{"compound": "Eu4P3Ge3O15", "space_group": "P63/m", "method": "ML-r2SCAN+U", "estimated band gap [eV]": 0.5}
{"compound": "Ba0.5Sr0.5TiO3/KTa0.25Nb0.75O3 on LaScO3(001)", "method": "an ML model of a dielectric-dependent hybrid + spin-orbit coupling", "remark": "this method failed a lab check", "electron barrier from the first layer into the second [eV]": -0.4}
{"compound": "La2Pd5Ge", "space_group": "Cm", "method": "ML-DFT (r2SCAN)", "plasma frequency [eV]": 2.6}
{"compound": "(Sr,Zr)O_x-inserted amorphous SiO2/HfO2 (inserted cations: 50% Sr, 50% Zr)", "method": "ML-DFT (r2SCAN)", "remark": "a learned potential made the glass; this method failed a lab check; the HfO2 is largely crystalline", "threshold shift [V]": -0.69}
{"compound": "double-layer CuC2Te2O6F6", "method": "ML-r2SCAN+rVV10", "remark": "this method failed a lab check", "work of separation [J/m²]": 0.28}
{"compound": "melt-quenched amorphous As52Se39Sb9", "method": "an ML model of a learned potential", "density [g/cm³]": 4.5}
{"compound": "AlTi2N5", "space_group": "Cmcm", "method": "ML-PBEsol+U", "remark": "without LO-TO splitting", "top optical phonon [cm-1]": 1407}
{"compound": "melt-quenched amorphous Se62Si24Sb14", "method": "ML-DFT (r2SCAN)", "remark": "a learned potential made the glass", "static dielectric constant": 9}
{"compound": "MnZnS2", "space_group": "P-4m2", "system": "temperature: 300", "method": "ML-r2SCAN+rVV10", "mean lattice thermal conductivity with one isotope of each element at 300 K by the Boltzmann equation in r2SCAN [W/(m K)]": 23}
{"compound": "Fr2K5O2Cl3", "space_group": "I4/mmm", "method": "ML-r2SCAN+rVV10", "hole mass [m_e]": 1.7}
{"compound": "HfO2/crystalline Tc interface, with 4.5 interfacial O atoms per nm²", "method": "ML-DFT (r2SCAN)", "remark": "a learned potential made the glass; this method failed a lab check", "effective work function [eV]": 4.6}
{"compound": "Li16Zn8Al16Se37S2", "space_group": "P1", "system": "point defect V(Zn)^{0}, zinc-rich environment", "method": "ML-r2SCAN+rVV10", "defect formation energy [eV]": 1.1}
{"compound": "BaCd4S5", "space_group": "R3m", "method": "ML-DFT (r2SCAN)", "mean lattice thermal conductivity with one isotope of each element at 300 K by the Boltzmann equation in r2SCAN [W/(m K)]": 3.2}
{"compound": "SrCaY2Al4", "space_group": "R-3m", "method": "ML-DFT (r2SCAN)", "energy of formation [eV/atom]": -0.3}
{"compound": "Th4PdCu2Al", "space_group": "Fmm2", "method": "ML-DFT (r2SCAN)", "bulk modulus [GPa]": 86}
{"compound": "W4In", "space_group": "R-3m", "method": "ML-DFT (r2SCAN)", "energy of formation [eV/atom]": 0.2}
{"compound": "melt-quenched amorphous B48H28Zn24 (density 2.341 g/cm³)", "method": "ML-r2SCAN+rVV10", "remark": "a learned potential made the glass", "Young's modulus [GPa]": 202}
{"compound": "melt-quenched amorphous Ge55Se40In5", "method": "ML-r2SCAN+rVV10", "remark": "a learned potential made the glass", "density [g/cm³]": 5.0}
{"compound": "zirconium oxynitrate", "space_group": "P1", "method": "ML-hybrid DFT (HSE06)", "remark": "without LO-TO splitting", "top optical phonon [cm-1]": 1718}
{"compound": "double-layer Sb2Te2O", "method": "ML-r2SCAN+rVV10", "remark": "this method failed a lab check", "work of separation [J/m²]": 0.32}
{"compound": "1L-MoSi2N4/Ta(110)", "method": "ML-r2SCAN+rVV10 with HSE06 band edges", "remark": "this method failed a lab check", "electron barrier [eV]": 0.6}
{"compound": "LiTaO3(10−10) (lithium niobate type) with a NiAl(110) overlayer", "method": "ML-r2SCAN+rVV10", "remark": "this method failed a lab check", "work of separation [J/m²]": 1.0}
{"compound": "EuAsO2Cl", "space_group": "P21/m", "method": "ML-DFT (r2SCAN)", "mean electron mass [m_e]": 1.1}
{"compound": "In0.25Al0.0625Ga0.6875Sb/In0.875Al0.0625Ga0.0625As on GaSb(110)", "method": "ML-HSE06 + spin-orbit coupling", "remark": "this method failed a lab check", "electron barrier from the first layer into the second [eV]": -0.9}
{"compound": "BeZnSi2As4", "space_group": "I-4", "system": "point defect Zn(i)", "method": "an ML model of the study of a defect (r2SCAN, against HSE06's band edges)", "remark": "further charges may be stable", "defect's formation energy in mid-gap, under the growth that favours it [eV]": 3.0}
{"compound": "Hf15NbCo12Au6", "space_group": "Immm", "system": "neutral Co vacancy, Co-rich", "method": "ML-DFT (r2SCAN)", "defect formation energy [eV]": 1.2}
{"compound": "Ag5BrF4", "space_group": "I4/m", "method": "ML-DFT (r2SCAN)", "mean electron mass [m_e]": 0.4}
{"compound": "Nd2CoMnO6(1 1 0) surface", "space_group": "C2/m", "system": "from the bulk band edges", "method": "ML-DFT (r2SCAN)", "remark": "4f levels left out", "ionization energy [eV]": 3.8}
{"compound": "Re3Zr on amorphous Al2O3", "method": "ML-DFT (r2SCAN)", "remark": "a learned potential made the glass; this method failed a lab check", "effective work function [eV]": 3.8}
{"compound": "monolayer arsenene on HfN(100)", "method": "ML-r2SCAN+rVV10", "unrelaxed work of separation [J/m²]": 1.7}
{"compound": "melt-quenched amorphous SiO2-Al2O3-ZrO2-WO3 (15.6 mol% ZrO2, 11.7 mol% Al2O3 and 6.7 mol% WO3, balance SiO2)", "method": "ML-DFT (r2SCAN)", "remark": "a learned potential made the glass", "static dielectric constant": 5.9}
{"compound": "LiBaAl3O6", "space_group": "C2221", "method": "ML-hybrid DFT (HSE06)", "estimated band gap [eV]": 5.8}